Machine-learning estimates (not calculations):

Compound  Space group  Theory  Remark  Estimated energy band gap [eV]
LiBaInS3  Cmcm  ML-GW (G₀W₀@r2SCAN)  -  2.98
orthorhombic rubidium perchlorate  -  ML-HSE06 hybrid DFT  -  8.08
Nd3Au3As4  I-43d  ML-HSE06 hybrid DFT  4f levels left out  1.06
BaHLi5O4  C2/m  ML-HSE06 hybrid DFT  -  5.45
Na3Y3PaS8  C2  ML-HSE06 hybrid DFT  -  1.94
DyBO3  R-3c  ML-HSE06 hybrid DFT  4f levels left out  6.89
CdIn2GaFeSiN6  R3  ML-HSE06 hybrid DFT  -  2.19
AcI3 (actinium iodide)  Cmcm  ML-HSE06 hybrid DFT  -  3.16
K5NiS2I  P4/mmm  ML-HSE06 hybrid DFT  -  2.03
Sr2AlPtN  P4/mmm  ML-HSE06 hybrid DFT  -  0.00
CaV3O8  C2/m  ML-HSE06 hybrid DFT  -  2.46
Zr4C6N13Cl  P21/c  ML-HSE06 hybrid DFT  -  3.04
Ag2W2O7 (silver ditungstate)  Pnma  ML-HSE06 hybrid DFT  -  2.75
MoHf7TeC12  P-3  ML-HSE06 hybrid DFT  -  0.00
K3GeO3  C2/c  ML-GW (G₀W₀@r2SCAN)  -  5.01
Ba3GeO5  I4/mcm  ML-HSE06 hybrid DFT  -  4.45
LaGaF6  R-3m  ML-HSE06 hybrid DFT  -  8.84
K4Sn2Te7  C2/c  ML-HSE06 hybrid DFT  -  1.67
SrLa2Ti3O10  Cmcm  ML-HSE06 hybrid DFT  -  3.57
Sn2NbSb(PO4)6  R3  ML-PBE0  -  5.68
Zn2FeTa6O18  C2/m  ML-HSE06 hybrid DFT  -  2.72
Na3LaOs2Sn2O12  C2  ML-HSE06 hybrid DFT  -  2.21
EuMg2Cu4GeO8  P2/c  ML-HSE06 hybrid DFT  -  0.77
Ga2Bi3Sb5Se20  R-3m  ML-HSE06 hybrid DFT  -  0.45